ML-r²SCAN predicts that Al6WO12 (R-3, rhombohedral) has a predicted gap slope with log volume of -1.7 eV. ML-GGA-PBEsol gives MoTi4P3 (Cmcm, orthorhombic) a magnetisation of 0.03 T.